Estimated by a model fitted to DFT

wurtzite ZnO, Mn interstitial beside a F atom occupying an O site by estimated HSE06 -> pair binding energy at total charge +3 -1.04 eV
hafnon, HfSiO4, La atom occupying a Hf site paired with Mo substituting for Hf by estimated HSE06 (remark: shallow levels aren't counted) -> location of ε(-2/-3) above the valence band edge 6.64 eV
GaN (P63mc), diffusing F interstitials, q = +1, wurtzite by estimated HSE06 -> hopping barrier for long-range diffusion 2.31 eV
ZB GaAs, Ni_i-Ni_i complex by estimated HSE06 -> fixed-charge binding energy for Ni_i(+1) + Ni_i(+1) → Ni_i–Ni_i(+2) 0.07 eV
bixbyite In2O3, N at an interstitial site adjacent to S at a site normally held by O by ML-HSE06 -> binding energy for S_O(0) + N_i(-1) → S_O–N_i(-1) 0.22 eV
alpha-Al2O3 (R-3c), Ag on the Al site paired with N substituting for O by ML-estimated HSE06 -> binding energy (positive if they attract) (Ag_Al(0) + N_O(+1) → Ag_Al–N_O(+1)) 2.81 eV
4H-SiC, nitrogen interstitial beside substitutional magnesium on the silicon sublattice by surrogate HSE06 (remark: shallow levels aren't counted) -> distance of the +1/0 level below the conduction band 2.57 eV
HfO2 (Pca21), complex of a Si atom occupying an O site and a V_Hf vacancy by ML-estimated HSE06 -> defect-pair binding energy for Si_O(0) + v_Hf(-4) → Si_O–v_Hf(-4) 1.82 eV
crystalline InGaZnO4, with Ga and Zn ordered in rows, Be substituting for In with the Be_In substitutional defect as its nearest neighbour by ML-HSE06 -> binding energy of the neutral pair 0.61 eV
rock-salt MgO, Cu_Mg-V_Mg pair by ML-estimated HSE06 (remark: shallow levels aren't counted) -> ε(-2/-3) above the valence band maximum 4.62 eV
fluorite CaF2, As_F-Ni_i complex by ML-estimated HSE06 (remark: shallow levels aren't counted) -> transition level above valence band (-1/-2) 6.42 eV
ZrO2 (P21/c), interstitial Fe, q = +2, monoclinic by ML-predicted r2SCAN -> diffusion barrier 3.03 eV